orthorhombic Mn2Si (manganese silicide) (Fddd), neutral v_Si, Si-rich
functional: ML-r2SCAN
change in total magnetic moment: 1.32 μ_B

cubic YMo4Ta4Se4 (yttrium molybdenum tantalum selenide) (F-43m), neutral v_Ta, Ta-rich
functional: ML-r2SCAN
change in total magnetic moment: 0.00 μ_B

orthorhombic MgPd2Po4Si (Pmn21), neutral v_Si, Si-rich
functional: ML-r2SCAN
change in total magnetic moment: 0.00 μ_B

MnV2SeO7 (P-1), neutral Mn vacancy, Mn-rich
functional: ML-r2SCAN+U
change in total magnetic moment: -5.75 μ_B

orthorhombic YCrC2 (yttrium chromium carbide) (Amm2), neutral v_Y, Y-rich
functional: ML-r2SCAN
change in total magnetic moment: 0.03 μ_B

CuInGe2P4 (P212121), neutral Ge vacancy, Ge-rich
functional: ML-r2SCAN+rVV10
change in total magnetic moment: 0.01 μ_B

Sr2ScS3 (P-3m1), neutral S vacancy, S-rich
functional: ML-r2SCAN
change in total magnetic moment: 0.00 μ_B

In3CoO6 (R-3), neutral Co vacancy, Co-rich
functional: ML-r2SCAN
change in total magnetic moment: 2.17 μ_B

SrGe4O9 (P321), neutral O vacancy, O-rich
functional: ML-r2SCAN
change in total magnetic moment: 0.00 μ_B

tetragonal GeP4SnZn2 (I-4), neutral v_P, P-rich
functional: ML-r2SCAN
change in total magnetic moment: 1.00 μ_B

orthorhombic Ti3Al2B2 (titanium aluminum boride) (Cmmm), neutral v_Al, Al-rich
functional: ML-r2SCAN
change in total magnetic moment: -0.01 μ_B

VSn2 (Fm-3m), neutral V vacancy, V-rich
functional: ML-r2SCAN
change in total magnetic moment: 2.44 μ_B